According to ML-HSE, Bi on O's site in HgZn2O3 [Pc] (remark: further charges may be stable) has a (1+/0) thermodynamic transition level above the valence band edge of 1.16 eV.